The following values are all machine-learning estimates of the named functional's results, rather than calculations or measurements. Some random noise has been added.

When a single Ge atom replacing Si located at the Si(001)/TaGe2 boundary (remark: an idealized interface) is treated with estimated r2SCAN, the dopant segregation energy is -0.3 eV.
Going by estimated r2SCAN, the interface segregation energy (referenced to the dopant inside the semiconductor, negative if the best interface site attracts it) for interstitial Ru at the interface that Si(001) forms with amorphous Sn0.6Zn0.4O1.6 (remark: an idealized interface; a learned potential made the glass) should be -0.1 eV.
[estimated r2SCAN] The bulk-to-interface transfer energy (dopant energy at the best interface site minus that in the semiconductor) for the Ni3Ge/Ge(001) heterointerface hosting B at a site normally held by Ge (remark: an idealized interface) is -1.62 eV.
For reference, the estimated r2SCAN segregation energy (final minus initial energy as the dopant leaves the semiconductor interior for the best interface site) for Ga occupying one Si site at the interface between Mg and Si(111) (remark: an idealized interface) is -1.0 eV.
In estimated r2SCAN, the bulk-to-interface segregation energy associated with interstitial Cr at the interface of Ti2AlN on Si(001) (remark: an idealized interface) is -2.6 eV.
[estimated r2SCAN] The segregation energy (final minus initial energy as the dopant leaves the semiconductor interior for the best interface site) for an interstitial Ti atom at the interface that SiGe(110) forms with Ru2Si (remark: an idealized interface) is about -2.12 eV.
The estimated r2SCAN result for the energy of segregation (dopant at the optimal interface site minus dopant in the semiconductor) of an interstitial S atom at the buried interface of TiCu2Al-covered Si(111) (remark: an idealized interface) is -2.1 eV.
Within the estimated r2SCAN approximation, the segregation energy (negative when the best interface site is more stable than a site inside the semiconductor) for P on a host lattice site at an interface site in the Ir2Si/SiGe(110) stack (remark: an idealized interface) takes the value -0.9 eV.
The interface segregation energy (referenced to the dopant inside the semiconductor, negative if the best interface site attracts it) for the Si-on-Ge substitution at the interface between LaSi and Ge(110) (remark: an idealized interface), according to estimated r2SCAN, is -0.09 eV.
The estimated r2SCAN functional places the interface segregation energy for a substitutional Al atom at the Ge(001) face beneath a layer of Pd (remark: an idealized interface) at about -1.25 eV.
